Rough figures, taken from calculations and perturbed at random

approximate HSE06 hybrid DFT predicts that Mg$_{\mathrm{Hf}}$-Sn$_{\mathrm{Hf}}$ in monoclinic HfO$_{2}$ has an E$_{b}$ (Mg$_{\mathrm{Hf}}$′′ + Sn$_{\mathrm{Hf}}^{×}$ -> (Mg$_{\mathrm{Hf}}$–Sn$_{\mathrm{Hf}}$)′′, energy released on pairing) of -0.04 eV.

approximate HSE06 hybrid DFT gives La$_{\mathrm{Al}}$-Zr$_{\mathrm{Al}}$ in α-Al$_{2}$O$_{3}$ (remark: some electrons of La_Al–Zr_Al(-2) may be the host's own) an E$_{b}$ (La$_{\mathrm{Al}}^{×}$ + Zr$_{\mathrm{Al}}$′ + e⁻ -> (La$_{\mathrm{Al}}$–Zr$_{\mathrm{Al}}$)′′, energy released on pairing) of 1.13 eV.

approximate HSE06 hybrid DFT gives C$_{\mathrm{Si}}$-O$_{\mathrm{i}}$ in 4H-SiC (remark: C_Si–O_i(+1) can rearrange into a lower defect; C_Si–O_i can rearrange into a lower defect) a (1+/0) donor level above the valence band of 1.22 eV.